Estimates, from a fitted model

For each compound: ML-estimated energy gap [eV]; ML-estimated linear expansion coefficient [ppm/K]; ML-estimated thermal conductivity [W m⁻¹ K⁻¹]; ML-estimated formation enthalpy [eV/atom]
BaSiAs2O8 = 5.35 8.9 3.56 -2.30
RbGeSbSe4 = 1.73 23.5 0.62 -0.59
CuBi(PS<sub>3</sub>)<sub>2</sub> = 1.48 13.3 1.17 -0.33
Bi2Te2.01Se0.99 = 0.25 15.1 1.00 -0.21
Ca<sub>3</sub>Zn<sub>2</sub>P<sub>4</sub>H<sub>10</sub>O<sub>20</sub> = 6.51 13.8 1.38 -2.15
Cs<sub>3</sub>Ga<sub>3</sub>Ge<sub>7</sub>Se<sub>20</sub> = 2.27 14.4 0.63 -0.68
Mg<sub>0.11</sub>Ni<sub>0.89</sub>O = 3.86 11.3 13.3 -1.44
Na<sub>2</sub>IrTe<sub>2</sub>O<sub>9</sub> = 1.62 15.3 3.28 -1.34
Rb<sub>2</sub>CdSnS<sub>4</sub> = 2.86 23.8 1.01 -1.03
Na<sub>2</sub>ZnSnSe<sub>4</sub> = 2.05 21.6 0.87 -0.88
Cu1.9Fe0.1O = 2.35 1.9 3.55 -0.63
Rb<sub>3</sub>Gd<sub>3</sub>Mn<sub>2</sub>Ge<sub>3</sub>Se<sub>14</sub> = 1.86 16.9 0.69 -1.20
Rb<sub>0.03</sub>Cs<sub>0.97</sub>H<sub>3</sub>S<sub>2</sub>O<sub>6</sub> = 6.54 33.3 1.09 -1.34
LiInSe<sub>0.06</sub>S<sub>1.94</sub> [R-3m] = 2.91 18.2 1.81 -1.11
RbSmSiSe4 = 2.60 19.1 0.85 -1.45
Lu<sub>0.6</sub>Dy<sub>1.4</sub>O<sub>3</sub> = 5.08 8.1 6.7 -3.89
CsHoSiO<sub>4</sub> = 6.57 11.3 1.73 -3.32
TlIn<sub>0.9908</sub>Er<sub>0.0092</sub>Te<sub>2</sub> = 0.70 13.1 0.448 -0.41
CsLa(SeO3)2 = 5.01 22.0 1.29 -2.00
Ba4.8Sr0.2Ga2Se8 = 2.44 15.4 0.79 -1.84
Lu3V0.13As0.87O7 = 4.24 7.1 2.09 -3.25
CaCe<sub>2</sub>Se<sub>4</sub> = 1.86 12.5 1.26 -2.23
Pb<sub>0.7</sub>Sr<sub>0.3</sub>S = 1.62 18.6 0.97 -1.09
In<sub>0.9</sub>Ga<sub>0.1</sub>As<sub>0.556</sub>P<sub>0.444</sub> = 0.92 5.5 7.5 -0.33